These notes report only estimates from a machine-learned model of what the named methods would give, not calculations or measurements. Some random noise has been added.

Turning to the dopant-decorated vacancy Si4V in diamond-cubic Ge (Fd-3m), the ML-estimated HSE06 hybrid DFT total binding energy (neutral cluster relative to all its separate neutral parts, positive if bound) amounts to -0.13 eV.
The energy of segregation (dopant at the optimal interface site minus dopant in the semiconductor) for the Cl_i defect where Li (bcc) meets Si (111) (remark: an idealized interface), according to ML-estimated r2SCAN meta-GGA, is -6.5 eV.
The segregation energy (negative when the best interface site is more stable than a site inside the semiconductor) for an interstitial Ni atom at an interface site in the Al/Si (111) stack (remark: an idealized interface), according to ML-estimated r2SCAN meta-GGA, is -1.6 eV.
For the Co_i-Zr_i associate in α-quartz GeO2 (P3121), the ML-estimated HSE06 hybrid DFT E_b (neutral pair from neutral constituents, energy released on pairing) is 0.1 eV.
Question: For N on Ge's site next to interstitial Pd in zinc-blende SiGe (F-43m, an ordered alloy), what is the pairing energy (neutral pair from neutral constituents, energy released on pairing) in ML-estimated HSE06 hybrid DFT? Answer: 1.57 eV.
